Machine-learning estimates, not calculations

* Pm-3m Ti3InN(111) on P63/mmc PdTe(10-10): estimated r2SCAN+rVV10 work of separation per unit area 2.56 J m⁻²
* P4₂/mnm TaO₂(110)/P4/nmm LaOBr(001) junction: estimated r2SCAN+rVV10 (remark: this method failed a lab check: work of separation) work of separation per unit area 0.58 J m⁻²
* F4̄3m GaAs(110)/Pnma K₂SO₄(100) junction: estimated r2SCAN+rVV10 work of separation per unit area 0.27 J m⁻²
* Fm3̄m Pt(111)/I4/mcm Zr₂Si(001) junction: estimated r2SCAN+rVV10 work of separation per unit area 5.6 J m⁻²
* I41/amd TiO2(112) on R-3m Bi2Te3(0001): estimated r2SCAN+rVV10 work of separation per unit area 0.23 J m⁻²
* Fm3̄m NiSi₂(111)/P6₃mc ZnO(101̄0) junction: estimated r2SCAN+rVV10 (remark: this method failed a lab check: work of separation) work of separation per unit area 1.85 J m⁻²
* R3̄ Y₆WO₁₂(011̄2)/P2₁/c Ba₃P₁₄(010) junction: estimated r2SCAN+rVV10 work of separation per unit area 1.12 J m⁻²
* Fm3̄m Cu(110)/Pnnm PtGe₂(110) junction: estimated r2SCAN+rVV10 work of separation per unit area 2.51 J m⁻²
* P4₂/mnm TaO₂(110)/P2₁/c La₂Si₂O₇(001) junction: estimated r2SCAN+rVV10 (remark: this method failed a lab check: work of separation) work of separation per unit area 1.4 J m⁻²
* I4/mcm Ba₃SiO₅(001)/P4₂/nmc HfO₂(001) junction: estimated r2SCAN+rVV10 work of separation per unit area 1.38 J m⁻²
* Pm-3m YZn(100) on R-3c Ti2O3(0001): estimated r2SCAN+rVV10 work of separation per unit area 2.41 J m⁻²
* P4/nmm Ta₂Se(001)/Pnma Cs₂S(100) junction: estimated r2SCAN+rVV10 (remark: this method failed a lab check: work of separation) work of separation per unit area 0.3 J m⁻²